Learned estimates of DFT results for possibly hypothetical materials.

PdSe [Fm3̄m, no. 225]
functional: ML-DFT-HSE06
estimated band gap: 0.00 eV

CsCrSnCl₆ [P312, no. 149]
functional: ML-DFT-HSE06
estimated band gap: 2.69 eV

Rb₄Ce₃NpS₈ [R3̄m, no. 166]
functional: ML-DFT-HSE06
estimated band gap: 2.25 eV

Ca3Lu2V2Mo3O20 [C2/c]
functional: ML-DFT-HSE06
estimated band gap: 4.34 eV

SrCa3Mg2Te6 [P-1]
functional: ML-DFT-HSE06
estimated band gap: 2.56 eV

YBiAl₂S₆ [P2₁, no. 4]
functional: ML-DD-r2SCANH with spin-orbit coupling
estimated band gap: 3.30 eV

MgMn₃F₈ [Pm3̄m, no. 221]
functional: ML-DFT-HSE06
estimated band gap: 5.50 eV

Li₄Th₂Bi₂Te₃ [R3̄m, no. 166]
functional: ML-DFT-HSE06
estimated band gap: 1.12 eV

K₃Y₂ScO₆ [P1̄, no. 2]
functional: ML-DFT-HSE06
estimated band gap: 5.46 eV

Sr₄LuRuTa₆O₂₂ [P1, no. 1]
functional: ML-DFT-HSE06
estimated band gap: 2.33 eV

GaGeSnAs [P4₂/m, no. 84]
functional: an ML model of an optimally tuned hybrid with spin-orbit coupling
estimated band gap: 0.60 eV

HgN17Se36 [P-3m1]
functional: ML-HSE06+D3
estimated band gap: 0.00 eV

Sr3V3Si2Ru3O22 [Pm]
functional: ML-DFT-HSE06
estimated band gap: 1.96 eV

La₂Si₂₁As₁₀ [Pna2₁, no. 33]
functional: ML-G0W0 with spin-orbit coupling
estimated band gap: 1.02 eV

Sc6Co18NiIr9Rh2 [R-3m]
functional: ML-DFT-HSE06
estimated band gap: 0.00 eV

Sn₃(P₂O₇)₂ [P2₁/c, no. 14]
functional: ML-DFT-HSE06
estimated band gap: 4.86 eV

LaBi₂O₄I [P1, no. 1]
functional: ML-DFT-HSE06
estimated band gap: 2.38 eV

Sr₁₂Rh₄O₁₉ [P4/m, no. 83]
functional: ML-DFT-HSE06
estimated band gap: 0.30 eV

Pb₂HgO₂Cl₂ [C2/m, no. 12]
functional: ML-HSEsol
estimated band gap: 3.18 eV

Cs₄Sr₄I₅Br₂Cl₅ [Amm2, no. 38]
functional: ML-DFT-HSE06
estimated band gap: 5.19 eV

LiBiBr₄ [I4₁/a, no. 88]
functional: an ML model of an optimally tuned hybrid with spin-orbit coupling
estimated band gap: 3.85 eV

BeCo₂O₄ [Pnma, no. 62]
functional: ML-DFT-HSE06
estimated band gap: 3.82 eV

Rb₂SrPbSe₄ [I4̄2m, no. 121]
functional: ML-DFT-HSE06
estimated band gap: 2.04 eV

(H3O)2SnCl6·8H2O [P21/c]
functional: ML-DFT-HSE06
estimated band gap: 4.75 eV